Note: every value here is a machine-learned estimate of the named method's result; none was calculated or measured. Some random noise has been added.

The entry for an overlayer of Al3Sc(111) on TiSi(001) (FeB structure) with a sheet density of 9.2e14 B atoms per cm² at the buried interface (remark: not checked against measurements) records the ML-estimated r2SCAN relaxed separation energy per unit area as 2.3 J/m².
[ML-estimated r2SCAN] The relaxed separation work (lower of the values for leaving the impurity on the film or on the substrate) for Au(111) on Ti-ended TiB2(0001) (aluminium diboride structure) with 3/4 ML of Mg where the two meet (remark: not checked against measurements) is about 3.1 J/m2.
The value we adopt for the ML-estimated HSE06 binding energy (cost of moving the two defects far apart, all species neutral) of silicon containing N substituting for Si and substitutional Ba as nearest neighbours is 3.2 eV.
ML-estimated r2SCAN+rVV10 work of adhesion (energy per area to part the interface into relaxed surfaces, leaving the impurity where the energy is lower) for an overlayer of Cu(111) on aluminium diboride-type MgB2(10-11) with B at 0.17 monolayer coverage at the buried interface (remark: this method has passed no lab check, and failed one on pairs that react): about 2.86 J/m2.
Q: What is the ML-estimated r2SCAN segregation energy for B on the Ge sublattice at the plane of contact between Sc5Si3 and Ge(001) (remark: an idealized interface)? A: -0.5 eV.
The ML-estimated HSE06 number for the neutral-interstitial binding energy of the Cr_i defect held at the vacancy-centred Sb3V cluster in germanium is about 1.9 eV.
For one Sc atom in an interstitial position as a nearest neighbour of As on the O sublattice in wurtzite ZnO, we find the ML-estimated HSE06 neutral-pair binding energy to be 2.38 eV.
As for an interstitial Na atom at the boundary between Si(110) and a film of YZn3 (remark: an idealized interface), the interfacial segregation energy with ML-estimated r2SCAN comes out at -1.3 eV.
For the Ru(0001)/O-ended delafossite-type PdCoO2(0001) interface with an amount of S equivalent to 0.14 ML (remark: not checked against measurements), the relaxed work of separation expected from ML-estimated r2SCAN is 1.9 J/m².
Density functional theory with ML-estimated r2SCAN+rVV10 puts the relaxed work of adhesion for Ni(001) in contact with TiO2-ended cubic perovskite-type BaTiO3(001) across an interface containing 0.54 ML of Si (remark: this method failed a lab check: a work of adhesion's change between two substrates) at 2.14 J/m².
With the ML-estimated r2SCAN functional, the relaxed adhesion energy (work per area to split the interface, minimized over which surface keeps the impurity) for SiC(11-20) (4H structure) coated with Ga(010), with 7.5 atoms of Mg per square nanometre at the boundary (remark: not checked against measurements) works out to 1.30 J/m².
The ML-estimated HSE06 result for the interstitial binding energy (relative to the existing neutral cluster and a distant neutral interstitial, positive if bound) of germanium containing interstitial Fe attached to a vacancy whose nearest neighbours include two Si is about 4.4 eV.
What does ML-estimated HSE06 give for the defect-defect binding energy of a pair of adjacent defects in wurtzite AlN comprising a single C atom replacing Al and Cl on the N sublattice (remark: all defects neutral)? about 2.6 eV.
The predicted segregation energy (final minus initial energy as the dopant leaves the semiconductor interior for the best interface site) for O at an interstitial site in the interfacial region of Ir/Si(111) (remark: an idealized interface), using ML-estimated r2SCAN, is about -0.15 eV.
In the case of a vacancy left by a missing Ga atom and Be on the Ga sublattice in adjacent positions in the InGaAs2 lattice, the pair binding energy (neutral charge states, negative if unbound) from ML-estimated HSE06 is 0.4 eV.
The entry for an extra Fe atom between lattice sites captured by the O vacancy in rutile TiO2 records the ML-estimated HSE06 defect-pair binding energy (all species neutral, positive for attraction) as 0.0 eV.
